Predictions of a model fitted to DFT for known or invented materials

According to ML-r2SCAN, VTa5C5 in C2/m has a bulk resistivity at room temperature of 37 uOhm cm.
At the ML-r²SCAN with HSE06 band edges level, interstitial S (S_{i}) in BaTi2WS8 in Cm (in the growth that favours it most) (remark: further charges may be stable) shows a defect formation energy with EF halfway between the VBM and CBM of 0.7 eV.
At the ML-r2SCAN level, La6Mg5In in P-3m1 shows an E_f of -0.2 eV/atom.
According to ML-HSE06, an Al dopant on a Be site (Al_{Be}) in Be5OS4 in I-4m2 (remark: further charges may be stable) has a (+1/0) donor level above the valence band of 3.9 eV.
According to an ML model of the study of adsorption in HSE06+D4 (starting from r²SCAN's structures), the CaNi4C(130) surface in Cmcm has a HSE06+D4 adsorption energy of hydrogen of -1.1 eV.
According to ML-r2SCAN, the Ca5AgGe3Pd3Rh5(103) surface in I4mm has a WF of 3.4 eV.
According to ML-r²SCAN+rVV10 with HSE06 band edges, P63/mmc Ti2AlN(0001) on Fm-3m CdF2(111), fit 3 (remark: this method failed a lab check) has an n-type SBH of 0.2 eV.
At the ML-r2SCAN level, Ta2Ni2GeYAs2 in Amm2 shows a bulk modulus B0 of 164 GPa.
According to ML-HSE06, interstitial Te in MgTe in P63mc (remark: further charges may be stable) has a (+1/0) donor level above the valence band of 0.6 eV.
At the ML-r2SCAN level, Er2Sn2O7 in Fd-3m shows a bulk modulus B0 of 195 GPa.
At the ML-r2SCAN level, Mg25Te5Se12S8 in I4/mmm shows an estimated electronic band gap of 1.9 eV.
According to ML-r²SCAN+rVV10 with HSE06 band edges, the body-centered cubic Mo(110)/orthorhombic perovskite KNbO3(100) interface, coincidence cell 2 (remark: this method failed a lab check) has an n-type SBH of 0.0 eV.
At the ML-r²SCAN+rVV10 level, C12H22CoN4O6 in P-1 shows an effective mass of electrons of 20 mₑ.
At the ML-r2SCAN level, the (331) surface of K2LiScF6 in Fm-3m shows an ionization energy of 8.1 eV.
According to ML-r2SCAN, amorphous Zr90H10 at 2.249 g/cm³ (remark: a learned potential made the glass) has a static dielectric constant ε0 of 17.
According to ML-r2SCAN, the a-Al2O3/largely disordered LuTi interface, with 7 interfacial O atoms per nm² (remark: a learned potential made the glass; this method failed a lab check) has an effective work function of 3.1 eV.
According to ML-r2SCAN, Tl2Te4O13 in C2/c has a r2SCAN high-frequency relative permittivity of 4.6.
According to an ML model of a learned potential, amorphous 60.7Al2O3-26.2La2O3-13.1SiO2 (mol%) has a volumetric mass density of 4.0 g/cm³.
At the ML-r²SCAN+rVV10 with HSE06 band edges level, ML GeS/Pd(111) (remark: this method failed a lab check) shows an n-type SBH of 1.1 eV.
At the ML-HSE06 level, C13H10BrN3 in P2_1 shows an estimated electronic band gap of 3.6 eV.
According to ML-r2SCAN, Y3Pr in R3m has an ωp of 2.0 eV.
At the ML-r2SCAN level, the a-Al2O3/Ca3Zn interface (remark: a learned potential made the glass; this method failed a lab check) shows an effective work function of 3.3 eV.
According to ML-r2SCAN, amorphous 91.9SiO2-4.9Al2O3-3.2Ta2O5 (mol%) (remark: a learned potential made the glass) has an estimated Eg (with band tails) of 4.4 eV.
At the ML-r²SCAN+rVV10 with HSE06 band edges level, R-3m TlSbTe2(0001) on P63/m Si3N4(10-10) shows a barrier height for holes going from TlSbTe2 to Si3N4 of 1.8 eV.